Rough figures, taken from calculations and perturbed at random

crystal & space group & system & functional & result \\
\hline
cubic Sc2O3 & Ia-3, cubic & v_O–Mg_Sc & approximate HSE06 & pair binding energy (neutral defects, > 0 is attractive) 3.96 eV \\
bixbyite In2O3 & - & N_O–F_O & approximate HSE06 & charge-state transition level (3+/2+) referenced to the VBM 1.11 eV \\